Estimates for ideal, clean interfaces

ML-predicted r2SCAN+rVV10 run on Fd-3m YRh2(111) on P-3m1 SrMg2Sb2(0001) (remark: this method failed a lab check: work of separation) finished: work of interfacial separation = 2.3 J m-2
ML-predicted r2SCAN+rVV10 run on Pm-3m YbHg(100) on Fd-3m ZrMo2(110) finished: work of interfacial separation = 2.8 J m-2